A fitted model's guesses:

## Bi$_{10}$Ni$_9$Pd$_6$Sr$_5$(10$\bar{1}$4) slab (R$\bar{3}$m, rhombohedral)
ML-DFT (r2SCAN) results
oxygen adsorption energy calculated with the r²SCAN functional: -0.26 eV